Compound	Symmetry	Method	States at Fermi level with spin-orbit coupling [per eV per atom]
Sn2Pd	No. 140	ML-r2SCAN meta-GGA	0.360